ML estimates for known or invented materials.

ML-DFT-r2SCAN gives Co0.74B0.11Hf0.1Si0.05 glass (remark: a learned potential made the glass) a formation energy of -0.06 eV/atom.
ML-r²SCAN+rVV10 gives Si0.67K0.19P0.14O1.78 glass (remark: a learned potential made the glass) a formation energy of -2.80 eV/atom.
ML-r²SCAN+rVV10 predicts that hafnium boron oxynitride glass (B/(Hf+B) = 0.12, N/(N+O) = 0.62) (remark: a learned potential made the glass) has a formation energy of -2.35 eV/atom.
ML-r²SCAN+rVV10 gives S0.47Sb0.29Te0.24 glass (remark: a learned potential made the glass) a formation energy of -0.08 eV/atom.
ML-DFT-r2SCAN gives Co0.84Sc0.16 glass (remark: a learned potential made the glass) a formation energy of -0.02 eV/atom.
ML-r²SCAN+rVV10 predicts that Hf0.62Zn0.28Ge0.1O1.72 glass (remark: a learned potential made the glass) has a formation energy of -3.06 eV/atom.
ML-r²SCAN+rVV10 gives silicon calcium aluminum oxynitride glass (Ca/(Si+Ca+Al) = 0.2, Al/(Si+Ca+Al) = 0.2, N/(N+O) = 0.25) (remark: a learned potential made the glass) a formation energy of -2.61 eV/atom.
ML-r²SCAN+rVV10 gives a-SnO₂-In₂O₃-Al₂O₃-Ga₂O₃ (molar ratio 81:8.9:5.4:4.8) (remark: a learned potential made the glass) a formation energy of -1.88 eV/atom.
ML-r²SCAN+rVV10 gives amorphous Hf52Ti48 oxide (remark: a learned potential made the glass) a formation energy of -3.53 eV/atom.
ML-r²SCAN+rVV10 predicts that amorphous Ag48Al39Se13 (remark: a learned potential made the glass) has a formation energy of -0.14 eV/atom.
ML-DFT-r2SCAN predicts that Ca0.67Ti0.21Fe0.12 glass (remark: a learned potential made the glass) has a formation energy of 0.19 eV/atom.
ML-r²SCAN+rVV10 predicts that Si0.62K0.28P0.1O1.63 glass (remark: a learned potential made the glass) has a formation energy of -2.79 eV/atom.
ML-r²SCAN+rVV10 gives amorphous W51Nb49 oxide (remark: a learned potential made the glass) a formation energy of -2.45 eV/atom.
ML-r²SCAN+rVV10 gives amorphous Si91Hf7Ta2 oxide (remark: a learned potential made the glass) a formation energy of -3.02 eV/atom.
ML-DFT-r2SCAN gives amorphous Fe60B21Nb12Co7 (remark: a learned potential made the glass) a formation energy of 0.01 eV/atom.
ML-r²SCAN+rVV10 predicts that amorphous Si69Zr21Cr10 oxide (remark: a learned potential made the glass) has a formation energy of -3.05 eV/atom.
ML-r²SCAN+rVV10 predicts that amorphous S20Se80 (remark: a learned potential made the glass) has a formation energy of 0.10 eV/atom.
ML-r²SCAN+rVV10 predicts that amorphous Ta32Ni25Nb24Ba19 oxide (remark: a learned potential made the glass) has a formation energy of -2.87 eV/atom.
ML-r²SCAN+rVV10 gives Zr0.4Hf0.33Te0.27Ox glass (remark: a learned potential made the glass) a formation energy of -2.96 eV/atom.
ML-DFT-r2SCAN gives Ta0.43Co0.24B0.23Si0.1 glass (remark: a learned potential made the glass) a formation energy of -0.24 eV/atom.
ML-r²SCAN+rVV10 gives silicon zirconium oxynitride glass (Zr/(Si+Zr) = 0.28, N/(N+O) = 0.12) (remark: a learned potential made the glass) a formation energy of -2.86 eV/atom.
ML-r²SCAN+rVV10 gives bismuth titanium oxynitride glass (Ti/(Bi+Ti) = 0.49, N/(N+O) = 0.59) (remark: a learned potential made the glass) a formation energy of -1.54 eV/atom.
ML-r²SCAN+rVV10 gives In0.59Sn0.33Ge0.08O1.7 glass (remark: a learned potential made the glass) a formation energy of -1.77 eV/atom.
ML-r²SCAN+rVV10 predicts that amorphous Ge33Sb18S49 (remark: a learned potential made the glass) has a formation energy of -0.15 eV/atom.